# Properties predicted by machine learning for real and hypothetical materials (not first-principles results)

When Ga₃Ta on a-Al₂O₃ is calculated with ML-DFT (r2SCAN) (remark: a learned potential made the glass), the unrelaxed work of separation is 0.69 J m-2.

When HfNb on a-Al₂O₃ is calculated with ML-DFT (r2SCAN) (remark: a learned potential made the glass), the unrelaxed work of separation is 3.61 J m-2.

When crystalline Pt₃Nb on a-ZrO₂ is calculated with ML-DFT (r2SCAN) (remark: a learned potential made the glass), the unrelaxed work of separation is 3.10 J m-2.

We ran ML-DFT (r2SCAN) on In₃Ni on a-ZrO₂, with 4.5 interfacial O atoms per nm² (remark: a learned potential made the glass) and found that its unrelaxed work of separation is 2.33 J m-2.

When crystalline PbC on amorphous SiO2 is calculated with ML-DFT (r2SCAN) (remark: a learned potential made the glass), the unrelaxed work of separation is 0.37 J m-2.

We ran ML-DFT (r2SCAN) on Cu₃C on a-HfO₂ (remark: a learned potential made the glass) and found that its unrelaxed work of separation is 1.31 J m-2.

When crystalline WAlC₂ on a-HfSiO₄ is calculated with ML-DFT (r2SCAN) (remark: a learned potential made the glass), the unrelaxed work of separation is 1.29 J m-2.

When crystalline Ti₃WC₄ on a-HfSiO₄ is calculated with ML-DFT (r2SCAN) (remark: a learned potential made the glass), the unrelaxed work of separation is 0.91 J m-2.

We ran ML-DFT (r2SCAN) on Cu₃Al on a-ZrO₂, with 4.5 interfacial O atoms per nm² (remark: a learned potential made the glass) and found that its unrelaxed work of separation is 3.68 J m-2.

When MoRe on a-ZrO₂ is calculated with ML-DFT (r2SCAN) (remark: a learned potential made the glass), the unrelaxed work of separation is 3.01 J m-2.

When Co₃In on a-SiO₂ is calculated with ML-DFT (r2SCAN) (remark: a learned potential made the glass), the unrelaxed work of separation is 0.16 J m-2.

We ran ML-DFT (r2SCAN) on Ag3Ru on amorphous Al2O3 (remark: a learned potential made the glass) and found that its unrelaxed work of separation is 0.57 J m-2.

We ran ML-DFT (r2SCAN) on crystalline Zr₃Mg on a-ZrO₂, with 7 interfacial O atoms per nm² (remark: a learned potential made the glass) and found that its unrelaxed work of separation is 3.19 J m-2.

We ran ML-DFT (r2SCAN) on TlGa on a-Al₂O₃ (remark: a learned potential made the glass) and found that its unrelaxed work of separation is 0.37 J m-2.

When Ti3Mg on amorphous HfO2 is calculated with ML-DFT (r2SCAN) (remark: a learned potential made the glass), the unrelaxed work of separation is 3.10 J m-2.

We ran ML-DFT (r2SCAN) on Ca₃Y on a-Al₂O₃, with 2 interfacial O atoms per nm² (remark: a learned potential made the glass) and found that its unrelaxed work of separation is 3.17 J m-2.

When crystalline Ti₃ZrN₄ on a-HfO₂, with 7 interfacial O atoms per nm² is calculated with ML-DFT (r2SCAN) (remark: a learned potential made the glass), the unrelaxed work of separation is 4.63 J m-2.

When Al₃Mo on a-HfSiO₄, with 4.5 interfacial O atoms per nm² is calculated with ML-DFT (r2SCAN) (remark: a learned potential made the glass), the unrelaxed work of separation is 1.56 J m-2.

When Ca3Y on amorphous Al2O3 with 4.5 O/nm² between them is calculated with ML-DFT (r2SCAN) (remark: a learned potential made the glass), the unrelaxed work of separation is 2.80 J m-2.

We ran ML-DFT (r2SCAN) on crystalline NbBeC₂ on a-ZrO₂ (remark: a learned potential made the glass) and found that its unrelaxed work of separation is 3.22 J m-2.

When crystalline IrSi on a-ZrO₂ is calculated with ML-DFT (r2SCAN) (remark: a learned potential made the glass), the unrelaxed work of separation is 2.26 J m-2.

We ran ML-DFT (r2SCAN) on BiCo on amorphous ZrO2 (remark: a learned potential made the glass) and found that its unrelaxed work of separation is 0.11 J m-2.

We ran ML-DFT (r2SCAN) on Co₃Mo on a-SiO₂ (remark: a learned potential made the glass) and found that its unrelaxed work of separation is 1.10 J m-2.

When Al on amorphous ZrO2 with 4.5 O/nm² between them is calculated with ML-DFT (r2SCAN) (remark: a learned potential made the glass), the unrelaxed work of separation is 3.32 J m-2.

When Ba₃Ta on a-SiO₂ is calculated with ML-DFT (r2SCAN) (remark: a learned potential made the glass), the unrelaxed work of separation is 2.88 J m-2.

When crystalline ZrTc on a-HfO₂ is calculated with ML-DFT (r2SCAN) (remark: a learned potential made the glass), the unrelaxed work of separation is 3.63 J m-2.

We ran ML-DFT (r2SCAN) on largely disordered Al₃Pt on a-ZrO₂ (remark: a learned potential made the glass) and found that its unrelaxed work of separation is 2.54 J m-2.

We ran ML-DFT (r2SCAN) on crystalline Mn₃CaC₄ on a-Al₂O₃, with 7 interfacial O atoms per nm² (remark: a learned potential made the glass) and found that its unrelaxed work of separation is 2.17 J m-2.

We ran ML-DFT (r2SCAN) on crystalline Zr₃MoN₄ on a-Al₂O₃, with 4.5 interfacial O atoms per nm² (remark: a learned potential made the glass) and found that its unrelaxed work of separation is 4.41 J m-2.

We ran ML-DFT (r2SCAN) on crystalline NbZrN₂ on a-SiO₂ (remark: a learned potential made the glass) and found that its unrelaxed work of separation is 0.79 J m-2.

When Y₃Mo on a-HfO₂ is calculated with ML-DFT (r2SCAN) (remark: a learned potential made the glass), the unrelaxed work of separation is 3.56 J m-2.

We ran ML-DFT (r2SCAN) on Cd₃Rh on a-HfO₂ (remark: a learned potential made the glass) and found that its unrelaxed work of separation is 0.71 J m-2.